Rough figures, taken from calculations and perturbed at random.

Turning to a strontium-on-lanthanum substitution next to a zirconium-on-lanthanum substitution in hexagonal lanthana (P-3m1) (remark: a level of Zr_La(0) may be missing), the approximate hybrid DFT (HSE06) binding energy (isolated defects minus complex) for neutral defects amounts to 4.3 eV.
Question: For a carbon-on-oxygen substitution next to interstitial sodium in low quartz (silicon dioxide), what is the binding energy (isolated defects minus complex) for neutral defects in approximate hybrid DFT (HSE06)? Answer: 3.66 eV.
In the case of N on C's site next to S on C's site in C (Fd-3m), the binding energy (isolated defects minus complex) for neutral defects from approximate hybrid DFT (HSE06) is 2.6 eV.
The binding energy (isolated defects minus complex) for neutral defects obtained with approximate hybrid DFT (HSE06) for a vanadium-on-silicon substitution next to interstitial hydrogen in 4H-silicon carbide (P6<sub>3</sub>mc) is 1.66 eV.
In approximate hybrid DFT (HSE06), the binding energy (isolated defects minus complex) for neutral defects associated with a substitutional indium atom next to a substitutional phosphorus atom in diamond cubic silicon is about 2.1 eV.
Property: binding energy (isolated defects minus complex) for neutral defects; system: a carbon-on-oxygen substitution next to interstitial lithium in α-quartz silicon dioxide; approximate hybrid DFT (HSE06) value: about 4.26 eV.
The binding energy (isolated defects minus complex) for neutral defects for C on N's site next to Mg on B's site in h-BN (P63/mmc), according to approximate hybrid DFT (HSE06), is 1.4 eV.
The approximate hybrid DFT (HSE06) value of the binding energy (isolated defects minus complex) for neutral defects for a tin-on-indium substitution next to a zinc-on-indium substitution in ZB indium(III) phosphide is 1.66 eV.
Checked the approximate hybrid DFT (HSE06) binding energy (isolated defects minus complex) for neutral defects for a vacancy of O next to a vacancy of O in Cu2O (Pn-3m) and got 0.05 eV.
[approximate hybrid DFT (HSE06)] The binding energy (isolated defects minus complex) for neutral defects for a titanium-on-hafnium substitution next to a vacancy on the silicon sublattice in hafnon (hafnium orthosilicate) (remark: Ti_Hf–v_Si(0) can rearrange into a lower defect; the host may rearrange around Ti_Hf–v_Si(0); Ti_Hf–v_Si can rearrange into a lower defect; v_Si(0) can rearrange into a lower defect; v_Si can rearrange into a lower defect) is 0.60 eV.
If you need the binding energy (isolated defects minus complex) for neutral defects for a gallium-on-silicon substitution next to interstitial hydrogen in quartz (silicon dioxide) (P3<sub>2</sub>21), approximate hybrid DFT (HSE06) gives about 6.56 eV.
Density functional theory with approximate hybrid DFT (HSE06) puts the binding energy (isolated defects minus complex) for neutral defects for Al on Ge's site next to Hf on Ge's site in α-quartz GeO2 (P3121) at 0.29 eV.
The binding energy (isolated defects minus complex) for neutral defects for a carbon-on-nitrogen substitution next to a silicon-on-boron substitution in cubic BN (boron nitride) (F-43m), according to approximate hybrid DFT (HSE06), is 6.0 eV.
